Hf2ZrTe3O15 [C2], (10-1) surface; ML-r2SCAN; filled surface-state level above E$_{v}$ 0.6 eV
La6MoO12 [R-3], (21-34) surface; ML-r2SCAN; filled surface-state level above E$_{v}$ 0.48 eV
La$_{3}$InO$_{6}$ [R$\bar{3}$], (10$\bar{1}$4)-oriented surface; ML-r2SCAN; filled surface-state level above E$_{v}$ 0.43 eV
CaZnSbF [P4/nmm], (102) surface; ML-r2SCAN; filled surface-state level above E$_{v}$ 0.38 eV
Lu$_{2}$ZrO$_{5}$ [P2$_{1}$/c], (110)-oriented surface; ML-r2SCAN; filled surface-state level above E$_{v}$ 0.29 eV
AgHfCl$_{5}$ [Immm], (110)-oriented surface; ML-r2SCAN; filled surface-state level above E$_{v}$ 0.16 eV
Na$_{2}$RuGeO$_{5}$ [P4/nmm], (111)-oriented surface; ML-r2SCAN; filled surface-state level above E$_{v}$ 0.23 eV
Ho(SeO$_{3}$)F [Pnma], (010)-oriented surface; ML-r2SCAN; filled surface-state level above E$_{v}$ 0.27 eV
B2SiO5 [Pnnm], (110) surface; ML-r2SCAN; filled surface-state level above E$_{v}$ 1.5 eV
Ba$_{5}$Ta$_{2}$O$_{10}$ [C2], (100)-oriented surface; ML-r2SCAN; filled surface-state level above E$_{v}$ 0.28 eV
Pb$_{2}$NbO$_{2}$(SeO$_{3}$)$_{2}$Br [P2$_{1}$], (001)-oriented surface; ML-r2SCAN; filled surface-state level above E$_{v}$ 0.27 eV
Sr4HfCrTeBrO9 [Cc], (11-2) surface; ML-r2SCAN+U; filled surface-state level above E$_{v}$ 0.43 eV